This document contains no calculations or measurements, only machine-learned estimates of what each named method would give. Some random noise has been added.

In ML-HSE06, the pair binding energy (energy of the isolated neutral defects minus that of the neutral pair) associated with Bi occupying one Si site in the first coordination shell of the Bi_Si substitutional defect in α-quartz SiO2 is 2.2 eV.
Method: ML-r2SCAN+rVV10; property: relaxed work of adhesion; structure: the Ta(110)/Mn5Si3-type Ti5Si3(10-10) interface after the addition of 13.2 atoms/nm² of O (remark: this method has passed no lab check, and failed one on pairs that react); value: 2.1 J/m².
Next is Sc at a site normally held by Hf and one P atom in place of a host Hf atom on neighbouring sites in monoclinic HfO2 (remark: all defects neutral), where ML-HSE06 puts the defect-pair binding energy at about 5.2 eV.
ML-r2SCAN puts the relaxed work of separation for the Ru(0001)/rutile-type TiO2(110) interface with C impurities at 7.8e14 cm⁻² (remark: not checked against measurements) at 0.94 J/m2.
